Rough figures, taken from calculations and perturbed at random.

For amorphous Hf0.5La0.5O1.27N0.32 on an InSb substrate (remark: a learned potential made the glass; this method failed its lab check), we find the approximate r²SCAN with hybrid band edges conduction-band offset ΔEc (barrier for electrons) to be about 2.73 eV.
Evaluating the interface segregation energy with respect to a bulk-like site in GaAs for N in place of As or P at the interface of In0.5Ga0.5P on GaAs(001) (1.56×10¹⁴ per cm²) with approximate DFT (r2SCAN) gives -0.23 eV.
For the LaNi3/4H-SiC(000-1) interface (remark: this method failed its lab check), the p-type Schottky barrier expected from approximate r²SCAN with HSE06 band edges is 1.59 eV.
Method: approximate hybrid DFT (HSE06); property: metastable (1+/0) charge transition level above the VBM; structure: N on As's site next to O on As's site in zinc-blende GaAs (F-43m); value: about 0.34 eV.
[approximate DFT (r2SCAN)] The work of adhesion Wad for rigid separation for AgW on amorphous HfO2 (remark: a learned potential made the glass) is 1.15 J m-2.
Based on approximate hybrid DFT (HSE06), the association energy for neutral pair from neutral constituents (energy cost of separating the pair) for La on Zr's site next to La on Zr's site in ZrSiO4 (I41/amd) is estimated at about -0.31 eV.
Next is the S_Si–S_Si complex in diamond cubic Si (No. 227), where approximate hybrid DFT (HSE06) puts the association energy for neutral pair from neutral constituents (energy cost of separating the pair) at 2.6 eV.
In approximate r²SCAN (Ansatz, relaxing), the E_seg per defect associated with a Σ5(210) grain boundary in Co with S in hole 1 is -2.12 eV.
Approximate DFT (r2SCAN) | the C_P–Mg_In complex in zinc-blende InP | energy of the lowest-lying structure found with net charge -2 and pair distance 4.9 Å, referenced to the closest pair | -0.23 eV
In the case of the C_O–Cu_i complex in m-HfO2 (remark: a level of C_O–Cu_i may be missing), the metastable (3+/2+) charge transition level above the VBM from approximate DFT (r2SCAN) is 2.3 eV.
